Estimates from a network trained on simulations for real and hypothetical materials (not first-principles results):

[ML-r²SCAN] NaBeGa2Te3 in P-62m, no. 189: E_form = -0.51 eV atom⁻¹
[ML-r²SCAN] Sr2HfS5 in P2_12_12, no. 18: conduction-band effective mass = 0.68 m0
[ML-r2SCANh] As2Te2Se in C2/m, no. 12 (remark: without LO-TO splitting): ω_max(Γ) = 233 cm^-1
[ML-r²SCAN] ScGa3C4 in R-3m, (0001) surface: work function = 4.30 eV